Estimates, from a fitted model

Each compound, then its ML-estimated hardness H [GPa]
CrMnRu | 5.7
GeBi | 1.16
V0.26Hf0.2775Ti0.0925Zr0.37NiSn | 5.9
Bi2.92Pb0.02Te1.01Se1.63C0.1S0.32 | 0.95
TbTmTaTiC5Mo | 17.6
Sm2Ge4Pt7 | 4.94
Nb3La6S14 (No. 143) | 3.14
Gd5Cu3 | 1.80
Al4Ce5 | 2.70
La0.27Gd2.73TaO7 | 8.0
CaNi5 | 3.81
Cr2TiS5 | 4.39
HgFe6Ba3S10 | 2.17
Hf5GeB2 | 11.7
BaNi3 | 3.80
Bi0.26Pt1.74 | 1.95